Estimated by a model fitted to DFT

Within ML-predicted HSE06, a nearest-neighbor pair of silicon on the oxygen site and an In_Hf substitution in monoclinic HfO2 (remark: shallow levels aren't counted) is found to have a -2/-3 level relative to the VBM of 3.7 eV.